Estimated by a model fitted to DFT

| Compound | Functional | Remark | Work of separation [J/m²] |
|---|---|---|---|
| P2_13 PdGa(100)/Fm-3m Co(111) | estimated r2SCAN+rVV10 | - | 3.17 |
| Pm-3m TlCl(110)/Pmc2_1 AlGaN2(100) [wurtzite (11-20)] | estimated r2SCAN+rVV10 | - | 0.62 |
| Fm-3m TaC(100)/P4/mbm YB4(001) | estimated r2SCAN+rVV10 | - | 2.29 |
| C2/m Ni3Sn4(001)/Pnma LaInO3(110) | estimated r2SCAN+rVV10 | this method failed a lab check: work of separation | 1.06 |
| P-31m Ta2N(0001) on P4/nmm CuMnAs(001) | estimated r2SCAN+rVV10 | - | 4.43 |
| I-42d CuInSe2(101)/R-3m Ba2NF(01-12) | estimated r2SCAN+rVV10 | - | 0.55 |
| P-3m1 Ba3MgNb2O9(11-20)/F-43m LiAlGe(110) | estimated r2SCAN+rVV10 | - | 1.2 |
| Pm-3m YbIn(110)/P4_2/mnm TaO2(100) | estimated r2SCAN+rVV10 | - | 1.3 |
| I4/mcm Ta2Si(101)/P-62m SrAs(10-10) | estimated r2SCAN+rVV10 | this method failed a lab check: work of separation | 2.05 |
| Pm-3m BaMoO3(100) on P-43m Cu3NbS4(110) | estimated r2SCAN+rVV10 | this method failed a lab check: work of separation | 0.83 |
| Fm-3m TiC(100)/F-43m ZnSe(100) | estimated r2SCAN+rVV10 | this method failed a lab check: work of separation | 0.75 |
| I-42m Cu2ZnGeSe4(103)/Pm-3m CsCl(110) | estimated r2SCAN+rVV10 | - | 0.33 |